| formula | space group | functional | estimated band gap [eV] |
|---|---|---|---|
| orthorhombic Cu2MnIn | Pmmn | ML-r2SCAN meta-GGA | 0.00 |
| monoclinic Li2WSe4 | Pc | ML-r²SCAN+D4 | 1.40 |
| CdCuSb | P63/mmc | ML-r²SCAN+rVV10 | 0.00 |
| rhombohedral CaScZr3N5 | R3m | ML-r2SCAN meta-GGA | 0.00 |
| triclinic SrAl3Pd4F24 | P-1 | ML-r2SCAN meta-GGA | 0.41 |
| tetragonal YNbGa | P4/nmm | ML-OFR2 | 0.00 |
| hexagonal Lu2Pd17 | P63/mmc | ML-r2SCAN meta-GGA | 0.00 |
| orthorhombic RbF·2H2O | Pmc21 | ML-r²SCAN+rVV10 | 5.85 |